# Neural-network predictions for possibly hypothetical materials (not first-principles results)

Task: estimate the ML-r2SCAN+U result for monoclinic Zn2CdIrO6 (P21/c).
Answer: largest spin moment within a sphere 1.1 μB